Machine-learning estimates, not calculations

{"compound": "GaSe(0001) [P63/mmc]/cubic GaN(110) interface", "method": "ML-estimated r2SCAN+rVV10", "work of separation [J/m^2]": 0.38}
{"compound": "C2/c Ta6S(001) on I4/mmm MoSi2(101)", "method": "ML-estimated r2SCAN+rVV10", "work of separation [J/m^2]": 4.59}
{"compound": "Im-3m Mo(111) on Cmcm YGe(010)", "method": "ML-estimated r2SCAN+rVV10", "work of separation [J/m^2]": 3.14}
{"compound": "RuO2(110)/CaAg(010) interface", "method": "ML-estimated r2SCAN+rVV10", "work of separation [J/m^2]": 2.98}
{"compound": "ScB2(10-11)/ZnSiN2(100) interface", "method": "ML-estimated r2SCAN+rVV10", "remark": "this method failed a lab check: work of separation", "work of separation [J/m^2]": 2.33}
{"compound": "R-3m KLaTe2(0001) on P-3m1 MgO2H2(0001)", "method": "ML-estimated r2SCAN+rVV10", "work of separation [J/m^2]": 0.38}
{"compound": "TiGe2(111)/VB2(10-11) interface", "method": "ML-estimated r2SCAN+rVV10", "work of separation [J/m^2]": 2.18}
{"compound": "MoB2(10-11)/NiAl(111) interface", "method": "ML-estimated r2SCAN+rVV10", "work of separation [J/m^2]": 4.44}